At the ML-r2SCAN meta-GGA level, tetragonal SnIn8 (I4/mmm) shows a B/G of 7.06. According to ML-r2SCAN meta-GGA, YSiNi2Zn (Imm2) has a B/G of 2.66. At the ML-r2SCAN+U level, monoclinic CdV3O8 (Cm) shows a B/G of 2.76. According to ML-r2SCAN meta-GGA, tetragonal magnesium tin nitride (I-42d) has a B/G of 2.07.